Estimates for ideal, clean interfaces

hexagonal palladium monotelluride (10-11) deposited on tetragonal yttrium disilicide (001) was studied in surrogate r²SCAN+rVV10, where its work of separation per unit area equals 1.92 J m-2.
P63/mmc Zr3Al3C5(0001) on I-42d AgInSe2(103) was studied in surrogate r²SCAN+rVV10 (remark: this method failed a lab check: work of separation), where its work of separation per unit area equals 1.74 J m-2.
Within surrogate r²SCAN+rVV10, antifluorite dirhodium phosphide (110) deposited on tetragonal silver gallium selenide (101) (remark: this method failed a lab check: work of separation) is found to have a work of separation per unit area of 1.27 J m-2.
tetragonal Pd4Se(100) deposited on orthorhombic Bi2GeO5(110) was studied in surrogate r²SCAN+rVV10 (remark: this method failed a lab check: work of separation), where its work of separation per unit area equals 1.46 J m-2.
Within surrogate r²SCAN+rVV10, Pnnm CuSe2(010) on Fm-3m CaO(100) (remark: this method failed a lab check: work of separation) is found to have a work of separation per unit area of 0.41 J m-2.
monoclinic Ta6S(100) deposited on orthorhombic Ge2ON2(110) was studied in surrogate r²SCAN+rVV10 (remark: this method failed a lab check: work of separation), where its work of separation per unit area equals 3.13 J m-2.
P4/nmm Ta2Se(001) on Pm-3m TmIn3(111) was studied in surrogate r²SCAN+rVV10, where its work of separation per unit area equals 0.72 J m-2.
cubic vanadium dihydride (111) deposited on cubic perovskite rubidium calcium fluoride (110) was studied in surrogate r²SCAN+rVV10 (remark: this method failed a lab check: work of separation), where its work of separation per unit area equals 0.66 J m-2.
Within surrogate r²SCAN+rVV10, orthorhombic dicalcium stannide (100) deposited on cubic strontium selenide (100) is found to have a work of separation per unit area of 0.73 J m-2.
Within surrogate r²SCAN+rVV10, hexagonal titanium diboride (10-12) deposited on cubic MgPd(110) is found to have a work of separation per unit area of 2.64 J m-2.
Within surrogate r²SCAN+rVV10, C49 zirconium disilicide (021) deposited on cubic BaMoO3(110) is found to have a work of separation per unit area of 1.52 J m-2.
Au(001) on SnO(001) (litharge structure) was studied in surrogate r²SCAN+rVV10 (remark: this method failed a lab check: a work of adhesion's change between two substrates), where its interface separation energy equals 1.28 J m-2.